Estimates from a network trained on simulations for known or invented materials (not calculations):

With ML-r2SCAN+rVV10 with HSE06 band edges, we obtain for Mo(111)/arsenene monolayer (remark: this method failed a lab check) an n-type Schottky barrier of 1.10 eV.
With ML-r2SCAN+rVV10 with HSE06 band edges, we obtain for Ca₂N/GaTe monolayer (remark: this method failed a lab check) an n-type Schottky barrier of 0.48 eV.
With ML-r2SCAN+rVV10 with HSE06 band edges, we obtain for As(011̄2)/BiOBr monolayer (remark: this method failed a lab check) an n-type Schottky barrier of -0.21 eV.
Calculations on TiN(110)/GaTe monolayer with ML-r2SCAN+rVV10 with HSE06 band edges (remark: this method failed a lab check) yield an n-type Schottky barrier of 0.44 eV.
With ML-r2SCAN+rVV10 with HSE06 band edges, we obtain for 1T-TaS₂/GaSe monolayer (remark: this method failed a lab check) an n-type Schottky barrier of 1.79 eV.
Calculations on monolayer GeS on VTe2 with ML-r2SCAN+rVV10 with HSE06 band edges (remark: this method failed a lab check) yield an n-type Schottky barrier of 1.67 eV.
With ML-r2SCAN+rVV10 with HSE06 band edges, we obtain for Cr(110)/SnSe₂ monolayer (remark: this method failed a lab check) an n-type Schottky barrier of 0.53 eV.
Calculations on RuO₂(110)/SnSe₂ monolayer with ML-r2SCAN+rVV10 with HSE06 band edges (remark: this method failed a lab check) yield an n-type Schottky barrier of 0.43 eV.
Calculations on monolayer GaSe on Nb(110) with ML-r2SCAN+rVV10 with HSE06 band edges (remark: this method failed a lab check) yield an n-type Schottky barrier of 1.47 eV.
With ML-r2SCAN+rVV10 with HSE06 band edges, we obtain for PtTe/SnO monolayer (remark: this method failed a lab check) an n-type Schottky barrier of 2.38 eV.
With ML-r2SCAN+rVV10 with HSE06 band edges, we obtain for Pt₃Sn(111)/PbI₂ monolayer (remark: this method failed a lab check) an n-type Schottky barrier of 0.56 eV.
Calculations on Co(101̄0)/Bi₂Te₃ monolayer with ML-r2SCAN+rVV10 with HSE06 band edges (remark: this method failed a lab check) yield an n-type Schottky barrier of -0.70 eV.
Calculations on monolayer PbI2 on Hf(0001) with ML-r2SCAN+rVV10 with HSE06 band edges (remark: this method failed a lab check) yield an n-type Schottky barrier of 1.18 eV.
With ML-r2SCAN+rVV10 with HSE06 band edges, we obtain for Sb(011̄2)/Sb₂Te₃ monolayer (remark: this method failed a lab check) an n-type Schottky barrier of -0.15 eV.
With ML-r2SCAN+rVV10 with HSE06 band edges, we obtain for Pb(100)/GaTe monolayer (remark: this method failed a lab check) an n-type Schottky barrier of 0.49 eV.
With ML-r2SCAN+rVV10 with HSE06 band edges, we obtain for Ag(111)/antimonene monolayer (remark: this method failed a lab check) an n-type Schottky barrier of 0.59 eV.